These calculated values have been blurred a little, so none is exact

According to approximate HSE06, Sn at the In position complexed with Al at the Ga position in monoclinic IGZO (P2/m) (ordered alloy) has a binding energy Eb for (Al_Ga–Sn_In)⁺¹ formed from Al_Ga⁰ + Sn_In⁺¹ (positive if bound) of -0.18 eV.
At the approximate HSE06 level, Si at the As position complexed with Si at the As position in gallium arsenide shows a binding energy Eb for neutral defects (positive if bound) of 0.63 eV.
At the approximate HSE06 level, O at the Se position complexed with N at the Se position in 2H-tungsten diselenide (P6_3/mmc) shows a (0/-1) level relative to the valence band maximum of -0.09 eV.
According to approximate HSE06, Mn on Ga's site next to Si on Ga's site in wurtzite GaN (P63mc) has a binding energy Eb for EF at the CBM (positive if bound) of 0.6 eV.
At the approximate r2SCAN level, diffusion of interstitial Fe in bixbyite scandium oxide (1+ charge state, unpaired electrons: 3) shows a ΔEm for 3D migration of 0.78 eV.
At the approximate HSE06 level, P at the Si position complexed with C at the Si position in beta-silicon nitride (P6_3/m) shows a (0/-1) level relative to the valence band maximum of 3.38 eV.
According to approximate HSE06, Ge on Si's site next to Mg on Si's site in α-quartz SiO2 (P3221) (remark: the host may rearrange around Ge_Si–Mg_Si(+2); the host may rearrange around Ge_Si–Mg_Si(+1)) has a (+2/+1) level relative to the valence band maximum of 0.45 eV.
According to approximate HSE06, an O monovacancy complexed with Al at the Ge position in rutile germanium dioxide has a binding energy Eb for EF at midgap (positive if bound) of 0.77 eV.
At the approximate HSE06 level, Y at the Zr position complexed with F at the O position in monoclinic zirconia (P2_1/c) shows a binding energy Eb for neutral defects (positive if bound) of 4.8 eV.
According to approximate HSE06, a C monovacancy complexed with As at the Si position in 4H-silicon carbide has a (+2/+1) level relative to the valence band maximum of 0.82 eV.
At the approximate HSE06 level, Cl on S's site next to N on S's site in 2H-WS2 (P63/mmc) shows a binding energy Eb for (Cl_S–N_S)⁰ formed from Cl_S⁺¹ + N_S⁻¹ (positive if bound) of 1.16 eV.
At the approximate HSE06 level, O on As's site next to Te on As's site in zinc-blende AlAs (F-43m) shows a binding energy Eb for (O_As–Te_As)⁺² formed from O_As⁺¹ + Te_As⁺¹ (positive if bound) of -0.38 eV.
According to approximate HSE06, C at the P position complexed with C at the P position in indium phosphide (remark: at or just beyond a band edge in HSE06) has a (+4/+2) level relative to the valence band maximum of 0.24 eV.
According to approximate r2SCAN, diffusion of interstitial Ar in tetragonal tin monoxide (neutral charge state) (remark: The lowest form's or the saddle's largest moves, in the smaller cell and then in HSE06, add up to over 0.8 Å, so HSE06's value is less sure) has a migration barrier in the (0 0 1) plane of 0.19 eV.
At the approximate HSE06 level, Mg on Cu's site next to N on O's site in Cu2O (Pn-3m) (remark: Mg_Cu–N_O(0) has rearranged away from the named sites) shows a binding energy Eb for neutral defects (positive if bound) of 2.38 eV.
According to approximate HSE06, the H interstitial complexed with substitutional Si in cubic diamond (carbon) (remark: Si_C–H_i(0) is lower with its parts further apart) has a (+1/0) level relative to the valence band maximum of 2.28 eV.
According to approximate HSE06, Y at the Hf position complexed with B at the Si position in zircon-type hafnium silicate has a binding energy Eb for (B_Si–Y_Hf)⁻² formed from B_Si⁻¹ + Y_Hf⁻¹ (positive if bound) of -0.28 eV.
According to approximate r2SCAN, Sn migration by the vacancy mechanism in Si (Fd-3m) (diamond-cubic, on Si's site, paired with a vacancy of Si, charge -1, unpaired electrons: 1) has a ΔEm for 3D migration of 1.78 eV.
At the approximate HSE06 level, C on O's site next to La on Hf's site in HfO2 (Pca21) shows a (+1/0) level's depth below the conduction band minimum of 2.92 eV.
According to approximate HSE06, Na at the Mg position complexed with B at the Mg position in magnesium oxide has a binding energy Eb for neutral defects (positive if bound) of 5.98 eV.
At the approximate HSE06 level, C at the N position complexed with C at the B position in cubic boron nitride (remark: at or just beyond a band edge in HSE06) shows a (0/-2) level's depth below the conduction band minimum of 0.02 eV.
According to approximate HSE06, diffusion of interstitial Ag in cadmium telluride (1+ charge state) has a ΔEm for 3D migration of 0.24 eV.
At the approximate HSE06 level, Ti at the Mo position complexed with Se at the S position in 2H-molybdenum disulfide shows a binding energy Eb for neutral defects (positive if bound) of -0.09 eV.
According to approximate HSE06, the H interstitial complexed with N at the O position in tetragonal rutile tin dioxide has a (+2/+1) level relative to the valence band maximum of 0.5 eV.